Estimated by a model fitted to DFT

ML-predicted HSE06 gives the Na interstitial paired with Zn substituting for Al at nearest-neighbour distance in alpha-Al2O3 (space group R-3c) (remark: shallow levels aren't counted) a thermodynamic charge transition level (+2/+1) from the valence band of 0.21 eV.
estimated HSE06 predicts that a complex of scandium replacing a gallium atom and silicon substituting for arsenic in cubic GaAs (remark: shallow levels aren't counted) has a transition level above valence band (0/-1) of 0.15 eV.
estimated HSE06 predicts that a complex of Na in place of one Si atom and Ti replacing a Si atom in β-Si3N4 (remark: shallow levels aren't counted) has a ε(+1/0) − E_V of 0.46 eV.
ML-estimated HSE06 predicts that a complex of a Co interstitial and an extra, interstitial O atom in diamond cubic Si (space group Fd-3m) (remark: shallow levels aren't counted) has a +1/0 charge-state transition energy above the VBM of 1.11 eV.
ML-estimated HSE06 gives the complex formed by a Hf-on-Al substitution and the vanadium interstitial in 2H-aluminum nitride (remark: shallow levels aren't counted) a (3+/2+) CTL above the VBM of 1.95 eV.
ML-predicted HSE06 gives a missing F atom beside a Sn atom occupying a Ca site in CaF2 (space group Fm-3m) (remark: shallow levels aren't counted) a transition level above valence band (+1/0) of 7.09 eV.
surrogate HSE06 predicts that Te on O's site next to a vacancy of O in HfZrO4 (space group Pc) (an ordered alloy) (remark: shallow levels aren't counted) has a transition level above valence band (0/-2) of 5.05 eV.
ML-predicted hybrid DFT (HSE06) predicts that a complex of vanadium at an interstitial site and a Cd atom occupying a Hf lattice site in monoclinic HfO2 (remark: shallow levels aren't counted) has a transition level ε(0/-1) measured from the VBM of 3.82 eV.
ML-HSE06 predicts that a La atom occupying a Ti site next to a Mn interstitial in rutile (TiO2) (remark: shallow levels aren't counted) has a +4/+3 level, VBM-referenced of 0.3 eV.
estimated HSE06 gives the As_O-H_i pair in β-Ga2O3 (remark: shallow levels aren't counted) a location of ε(+2/0) above the valence band edge of 2.02 eV.
ML-HSE06 predicts that the In_C-N_i complex in 4H-SiC (space group P63mc) (remark: shallow levels aren't counted) has a +2/+1 thermodynamic level (from VBM) of 0.77 eV.
ML-HSE06 gives the B_In-Zr_In pair in bixbyite In2O3 (remark: shallow levels aren't counted) a (+2/+1) level measured from the valence band maximum of 0.42 eV.
estimated HSE06 gives the 1NN complex of an empty Zr lattice site with the C_O substitutional defect in monoclinic ZrO2 (remark: shallow levels aren't counted) a +4/+2 level relative to the VBM of 2.08 eV.
ML-estimated HSE06 predicts that Te occupying one O site and the Cl interstitial on neighbouring sites in wurtzite ZnO (remark: shallow levels aren't counted) has a ε(+2/+1) referenced to the valence band edge of 0.1 eV.
ML-HSE06 predicts that Mg on the Sn sublattice and the Li interstitial on neighbouring sites in rutile SnO2 (remark: shallow levels aren't counted) has a (+1/0) level measured from the valence band maximum of 0.57 eV.
ML-estimated HSE06 predicts that the Br_N substitutional defect in the first coordination shell of Se occupying one N site in wurtzite GaN (remark: shallow levels aren't counted) has a transition level above valence band (+3/+1) of 2.53 eV.
ML-HSE06 gives a complex of a vacancy on the B site and a Na interstitial in cubic BN (remark: shallow levels aren't counted) a transition level above valence band (0/-1) of 1.88 eV.
estimated HSE06 gives a nearest-neighbor pair of a F_Se substitution and Be substituting for W in bulk 2H-WSe2 (remark: shallow levels aren't counted) a 0/-1 charge-state transition energy above the VBM of 0.24 eV.
ML-predicted HSE06 gives the B_C-Si_C complex in diamond (C) (remark: shallow levels aren't counted) a transition level above valence band (+1/0) of 0.29 eV.